Calculated results with some random noise added

{"compound": "Ga2O3", "space_group": "C2/m, monoclinic", "system": "Sb hopping between interstitial positions, β-phase, charge state +3", "method": "approximate DFT-r2SCAN", "migration barrier (along [0 1 0]) [eV]": 1.16}
{"compound": "alpha-quartz SiO2", "space_group": "P3221", "system": "Al on Si's site next to Al on Si's site", "method": "approximate DFT-HSE06", "transition level below conduction band (+1/0) [eV]": 7.3}
{"compound": "quartz-type GeO2", "system": "Y_Ge–P_Ge", "method": "approximate DFT-HSE06", "remark": "Y_Ge can rearrange into a lower defect", "binding energy (positive if they attract) (between neutral defects) [eV]": 5.6}
{"compound": "baddeleyite-type HfO2", "system": "F_i–Sn_Hf", "method": "approximate DFT-HSE06", "remark": "Sn_Hf–F_i can rearrange into a lower defect; F_i can rearrange into a lower defect", "binding energy (positive if they attract) (Sn_Hf(-2) + F_i(-1) → Sn_Hf–F_i(-3)) [eV]": 0.2}
{"compound": "theta-Al2O3", "space_group": "C2/m, monoclinic", "system": "N_O–Mg_Al", "method": "approximate DFT-HSE06", "transition level below conduction band (0/-1) [eV]": 4.86}
{"compound": "C", "space_group": "Fd-3m", "system": "N on C's site next to interstitial H", "method": "approximate DFT-HSE06", "transition level above valence band (+1/0) [eV]": 0.37}
{"compound": "monoclinic ZrO2", "space_group": "P2_1/c, monoclinic", "system": "Y_Zr–Ta_Zr", "method": "approximate DFT-HSE06", "binding energy (positive if they attract) (Fermi level at the conduction band's bottom) [eV]": 0.09}
{"compound": "4H-SiC", "system": "Ga_Si–Cl_C", "method": "approximate DFT-HSE06", "binding energy (positive if they attract) (between neutral defects) [eV]": 4.06}
{"compound": "HfZrO4", "space_group": "Pc, monoclinic", "system": "La_Zr–Al_Hf, atomically ordered alloy", "method": "approximate DFT-HSE06", "remark": "the host may rearrange around Al_Hf–La_Zr(+1); a lower state of Al_Hf–La_Zr(+1) may be missing; Al_Hf–La_Zr(0) can rearrange into a lower defect; the host may rearrange around Al_Hf–La_Zr(0); Al_Hf–La_Zr can rearrange into a lower defect", "transition level above valence band (+1/0) [eV]": 0.64}
{"compound": "beta-Si3N4", "system": "H_i–V_Si", "method": "approximate DFT-HSE06", "remark": "the host may rearrange around v_Si–H_i(+1); v_Si can rearrange into a lower defect", "binding energy (positive if they attract) (Fermi level at the valence band's top) [eV]": 2}
{"compound": "diamond cubic Si", "space_group": "Fd-3m, cubic", "system": "Cr_i–B_Si", "method": "approximate DFT-HSE06", "binding energy (positive if they attract) (B_Si(-1) + Cr_i(+1) → B_Si–Cr_i(0)) [eV]": 0.39}
{"compound": "YOF", "space_group": "R-3m, rhombohedral", "system": "Ti hopping between interstitial positions, rhombohedral, charge state +4", "method": "approximate DFT-r2SCAN", "remark": "r2SCAN's barrier changed by +0.55 eV from the smaller supercell to the larger, so it may not be converged in the cell's size; In r2SCAN a form with the displaced host atom further from the guest, or the host further rearranged, lies up to 0.8 eV below the lowest compact form; In r2SCAN the search met a form with two or more host atoms on other elements' sites, 3.5 eV under the path's top; The r2SCAN search in 96 sites also met a path whose top is at only about 2.0 eV", "migration barrier (within the (0 0 1) plane) [eV]": 2.9}
{"compound": "hexagonal GaN", "system": "F_i–F_N", "method": "approximate DFT-HSE06", "remark": "F_i can rearrange into a lower defect", "binding energy (positive if they attract) (F_N(+2) + F_i(-1) → F_N–F_i(+1)) [eV]": 2.84}
{"compound": "zinc blende GaAs", "system": "S_As–Ga_As", "method": "approximate DFT-HSE06", "binding energy (positive if they attract) (Ga_As(0) + S_As(+1) → Ga_As–S_As(+1)) [eV]": -0.24}
{"compound": "InGaAs2", "space_group": "P-4m2, tetragonal", "system": "Al hopping between interstitial positions, ordered zinc-blende, charge state +3", "method": "approximate DFT-r2SCAN", "migration barrier (within the (0 0 1) plane) [eV]": 1.01}
{"compound": "cubic Y2O3", "space_group": "Ia-3", "system": "Hf on Y's site next to interstitial H", "method": "approximate DFT-HSE06", "transition level above valence band (+2/0) [eV]": 3.11}
{"compound": "zircon (ZrSiO4)", "system": "Al_Si–Al_Si", "method": "approximate DFT-HSE06", "remark": "the host may rearrange around Al_Si–Al_Si(+1)", "transition level above valence band (+1/0) [eV]": 0.5}
{"compound": "wurtzite AlN", "space_group": "P6_3mc, hexagonal", "system": "V_Al–Ge_Al", "method": "approximate DFT-HSE06", "remark": "v_Al can rearrange into a lower defect", "binding energy (positive if they attract) (Fermi level at the valence band's top) [eV]": -0.22}
{"compound": "hexagonal BN", "system": "C_N–C_B", "method": "approximate DFT-HSE06", "binding energy (positive if they attract) (Fermi level at the conduction band's bottom) [eV]": 0.57}
{"compound": "C-type Sc2O3", "system": "Zr_Sc–Al_Sc", "method": "approximate DFT-HSE06", "transition level above valence band (+1/0) [eV]": 4.76}
{"compound": "MoS2", "space_group": "P6_3/mmc, hexagonal", "system": "Ru hopping between interstitial positions, bulk 2H, charge state 0", "method": "approximate DFT-HSE06", "remark": "At the highest saddle the closed shell isn't the lowest electronic state; If the spin changes on the way, to 2 unpaired electrons, the barrier in r2SCAN could be as low as 0.87 eV; If the spin changes on the way, to 2 unpaired electrons, the barrier in HSE06 could be as low as 0.78 eV", "migration barrier (within the (0 0 1) plane) [eV]": 1.48}
{"compound": "zircon-type HfSiO4", "system": "V_O–La_Hf", "method": "approximate DFT-HSE06", "binding energy (positive if they attract) (between neutral defects) [eV]": 3.53}
{"compound": "cubic In2O3", "system": "F_i–C_O", "method": "approximate DFT-HSE06", "remark": "C_O–F_i(+3) can rearrange into a lower defect; C_O–F_i(+3) may not be converged; C_O–F_i(+2) can rearrange into a lower defect", "transition level above valence band (+3/+2) [eV]": 2.44}